Task: estimate the ML-r2SCAN+rVV10 with HSE06 band edges result for O on P's site in Sr2GaSiP (space group P21/m) (remark: further charges may be stable).
Answer: (1+/0) charge transition level above the VBM 0.40 eV

Task: estimate the ML-DFT-HSE06 result for Te on Zn's site in Zn5Te4S (space group I-4) (remark: further charges may be stable).
Answer: (1+/0) charge transition level above the VBM 0.56 eV